Output of a DFT surrogate for known or invented materials.

[ML-r²SCAN] RhMg₂NaH₈ (P3̄m1, #164): electron effective mass for density of states calculations = 0.8 m₀
[ML-r2SCAN+rVV10 with HSE06 band edges] monoclinic Ga₂O₃ (100)/ZnSnF₆ (011̄2): conduction band offset Ec(Ga₂O₃) − Ec(ZnSnF₆) = 1.0 eV
[ML-r²SCAN] HfTa (C2/m, #12): density of states at the Fermi energy including spin-orbit interaction = 1.1 per eV per atom
[ML-r²SCAN] Cu₄Ag₄Mg (I4/mmm, #139): elastic tensor component C11 = 176 GPa
[ML-r2SCAN+U] Ca₂Na₃SO₆ (C2/m, #12), at 300 kelvin: phonon frequency below which 50% of the heat is carried = 82 cm-1
[ML-r²SCAN] Ag₂GeSiSe₄ (Pmn2₁, #31): effective g33 along the optimum direction = 96 mV m/N
[ML-r²SCAN] ZrZn₂O₄ (R3̄, #148): highest polar LO phonon frequency = 752 cm-1
[ML-r2SCAN+rVV10 with HSE06 band edges] MgIn2Te4 (I-4), Te vacancy, in the growth that favours it most (remark: further charges may be stable): ΔEf(q = +2) with the Fermi energy at the VBM = 0.8 eV